Compound & Symmetry & Case & Functional & Result \\
\hline
ScGa$_{7}$O$_{12}$ & P$\bar{1}$ & 300 K & ML-r²SCAN & monoisotopic lattice thermal conductivity 12 W m-1 K-1 \\
CrCu2MoO8 & P3112 & - & ML-r²SCAN & Tr(κ$_{L}$)/3 of the isotopically pure material at room temperature (BTE, r2SCAN functional) 1.3 W m-1 K-1 \\